{"formula": "Na5Y3HfF18", "sg": "P-1", "xc": "ML-r2SCAN", "predicted fundamental gap including spin–orbit effects [eV]": 7.48}
{"formula": "triclinic SnRb₂S₃", "sg": "P-1, #2", "case": "Ba replacing Rb, under the most favorable growth conditions for the defect", "xc": "ML-r2SCAN+rVV10 with HSE06 band edges", "remark": "further charges may be stable", "formation energy (charge +1, Fermi level at VBM) [eV]": -1.49}
{"formula": "SrMgSe2", "sg": "R-3m", "xc": "ML-HSE06", "mass density [g/cm^3]": 4.40}
{"formula": "orthorhombic GaIr₄Mn₃", "sg": "Pmmm, #47", "xc": "ML-r2SCAN", "absorptive part of the interband relative permittivity at 0.5 eV": 54}
{"formula": "tetragonal NbCo₂Fe₅", "sg": "P4/mmm, #123", "xc": "ML-r2SCAN", "absolute value of the spin polarization at EF [%]": 24.5}
{"formula": "amorphous antimony-tellurium-selenium (8 at.% Sb, 21 at.% Te and 71 at.% Se)", "xc": "ML-r2SCAN+rVV10", "remark": "a learned potential made the glass", "mean coordination number ⟨r⟩": 2.2}
{"formula": "orthorhombic HgAg₂SiS₄", "sg": "Pmn2₁, #31", "xc": "ML-r2SCAN", "phonon free energy at 50 K [meV/atom]": 34.9}
{"formula": "tetragonal SnHg₂Se₄", "sg": "I-42m, #121", "case": "(1 0 0) facet", "xc": "ML-r2SCAN+rVV10", "energy of occupied surface states above the valence band maximum [eV]": 0.197}
{"formula": "monoclinic La₄CTe₃", "sg": "P2/c, #13", "xc": "ML-r2SCAN", "absorptive part of the interband relative permittivity at 5 eV": 9.4}
{"formula": "cubic Fe₆₅Si₆₃", "sg": "Pm-3m, #221", "xc": "ML-r2SCAN", "imaginary dielectric function ε2(633 nm)": 20.0}
{"formula": "orthorhombic FeHfTb₃Br₂O₇", "sg": "Cmc2₁, #36", "xc": "ML-r2SCAN", "lattice contribution to the permittivity ε_latt": 11.0}
{"formula": "MgSnGa3", "sg": "I-4m2", "xc": "ML-r2SCAN", "ωp,max [eV]": 7.03}
{"formula": "Pr4Hf2Co9P6", "sg": "C2/m", "xc": "ML-r2SCAN", "ωp,max [eV]": 1.99}
{"formula": "rhombohedral RbZn₂BO₃Cl₂", "sg": "R32, #155", "xc": "ML-r2SCAN", "specific heat at constant volume at 298 K [J g⁻¹ K⁻¹]": 0.505}
{"formula": "orthorhombic Bi₃Pd₂La₃", "sg": "Cmcm, #63", "xc": "ML-r2SCAN+rVV10", "real part of the relative permittivity at 633 nm": 7.0}
{"formula": "triclinic Sn₂Na₆TeSe₄S₃", "sg": "P-1, #2", "xc": "ML-r2SCAN and r2SCAN+rVV10", "optical anisotropy Δn": 0.415}